Surrogate-model predictions

Compound & Case & Theory & Remark & Result \\
\hline
baddeleyite-type HfO2 & Nb on Hf's site next to Ta on Hf's site & estimated HSE06 & shallow levels aren't counted & depth of the +1/0 level below the CBM 1.44 eV \\
SiC & Mo_C–V_C pair [0], 3C & estimated r2SCAN & - & diffusion barrier 5.28 eV \\
wurtzite GaN & S_N-Be_i complex & estimated HSE06 & - & binding energy for S_N(+1) + Be_i(+2) → S_N–Be_i(+3) -1.13 eV \\